Estimates, from a fitted model

Each compound, then its ML-estimated ε_0
Mg0.4Zn0.6O, 7.4
C6S6Se, 4.82
Ca3O4, 10.5
Ba3CoNb2S9, 24.8
NdSr2NbO6, 30.7
Sn4OBr6, 21.6
CaCoCl5, 5.5
CuNiO2, 10.6